| Compound | Method | φBn [eV] |
|---|---|---|
| film of Pb(001) on CaF2(111) (fluorite structure) | ML-r2SCAN+rVV10 with HSE06 band edges | 3.7 |